compound, symmetry, case, method, remark, result
cubic In3GaSb4, P-43m, "indium self-interstitial, in the growth that favours it most", ML-r2SCAN+rVV10 with HSE06 band edges, further charges may be stable, defect formation enthalpy with the Fermi energy at midgap 1.5 eV
trigonal V3InNi3O11(0001) surface, P-3m1, -, ML-r2SCAN, -, ionization potential 6.0 eV
In4AsP3, P-43m, Se on P's site, ML-r2SCAN+rVV10 with HSE06 band edges, further charges may be stable, trap level E_t − E_v (+/0) 1.1 eV
a-Ta2O5-TiO2-B2O3 (molar ratio 29.9:50.7:19.4), -, -, ML-r2SCAN with HSE06's shift, a learned potential made the glass; this method failed a lab check, predicted Tauc gap 4.4 eV
Mo3Zn on an amorphous ZrO2 substrate, -, -, ML-r2SCAN, a learned potential made the glass; this method failed a lab check, effective workfunction Φ_eff 4.0 eV
Tm3AlO6, Cm, O vacancy, ML-r2SCAN with HSE06 band edges, further charges may be stable; 4f levels left out, trap level E_t − E_v (+/0) 4.3 eV
triclinic C4H14N2O7S2Ni, P-1, -, ML-r2SCAN+rVV10, -, electron effective mass m* 26 m_0
cubic NaCl (100)/monoclinic Ga2O3 (100), -, -, ML-r2SCAN+rVV10 with HSE06 band edges, -, ΔE_v (NaCl relative to Ga2O3) 0.0 eV
"F-43m InP(100) on R-3m NaInS2(10-14), fit 3", -, -, ML-r2SCAN+rVV10, this method failed a lab check, ideal work of separation 0.7 J/m^2
LuPtIn, C2/m, (10-1) surface, ML-r2SCAN, -, specific surface energy 1.1 J/m^2
amorphous Ge90W10 oxide, -, -, ML-r2SCAN+rVV10, a learned potential made the glass, energy of formation -1.8 eV/atom
tungsten aluminium boride MAB phase(1 1 1) surface, -, -, ML-PBEsol, -, specific surface energy 2.3 J/m^2
orthorhombic Pd8Cu7In3, Cmmm, "neutral copper vacancy defect, Cu-rich", ML-r2SCAN, -, energy of formation 0.8 eV
cubic FeCo (110) contact on tetragonal HfO2 (001), -, -, ML-r2SCAN+rVV10 with HSE06 band edges, this method failed a lab check, n-type Schottky barrier 1.8 eV
orthorhombic La9Eu6Sn25, Pmmm, -, ML-r2SCAN, -, modulus of rigidity 31 GPa
monoclinic Ni2Sb3, Cm, "neutral nickel vacancy defect, Ni-rich", ML-r2SCAN, -, energy of formation 0.9 eV
monoclinic Gd3NiN6, Pc, -, ML-r2SCAN, -, m_h* 2.5 m_0
trigonal RhCr6VTe12, P312, -, ML-r2SCAN, -, incompressibility 54 GPa
orthorhombic Cu2SnTe3 (010) on top of monoclinic As2S3 (010), -, -, ML-r2SCAN+rVV10, this method failed a lab check, ideal work of separation 0.2 J/m^2
Na2ScPdF7, C2/m, "neutral Na vacancy, Na-rich", ML-r2SCAN, -, energy of formation 4.6 eV
Y3NbO7, P-1, -, ML-r2SCAN and PBEsol, -, static k value 38
rhombohedral ErLuO3(01-12) surface, R-3c, -, ML-r2SCAN, -, specific surface energy 1.3 J/m^2
Ba4La3ScSb4Te4, P63mc, La on Ba's site, ML-HSE06, further charges may be stable, trap level E_t − E_v (+/0) 0.9 eV
orthorhombic ZnInPTe, Pnnm, -, ML-HSE06, -, high-frequency dielectric constant 9
trigonal HfY2C3(10-12) surface, P-3m1, -, "ML-BEEF-vdW, on RPBE's structures", -, BEEF-vdW hydrogen adsorption energy E_ads -1.2 eV
RuAl(110) on YPO4(100) (zircon structure), -, -, ML-r2SCAN+rVV10, this method failed a lab check, ideal work of separation 0.8 J/m^2
triclinic Pd2Be17, P1, -, ML-r2SCAN, -, predicted bandgap 0.0 eV
a-TeO2-ZrO2-In2O3-Al2O3 (molar ratio 43.3:39.8:9.9:7), -, -, ML-r2SCAN+rVV10, a learned potential made the glass, energy of formation -2.4 eV/atom
Pt5SnP, P4/mmm, -, ML-r2SCAN, -, heat of formation -0.4 eV/atom
HfB2/O-terminated diamond (111) interface, -, -, ML-r2SCAN, -, interfacial energy σ -5.3 J/m^2
GaAsP (P content 25%)/In0.125Ga0.875As0.875Sb0.125 heterojunction grown on AlAs0.875Sb0.125(001), -, -, ML-HSE06 + spin-orbit coupling, this method failed a lab check, ΔE_v (GaAs0.75P0.25 relative to In0.125Ga0.875As0.875Sb0.125) -0.2 eV
tetragonal GePd4Fe2(2 1 1) surface, P42/mnm, -, ML-r2SCAN, -, workfunction 4.7 eV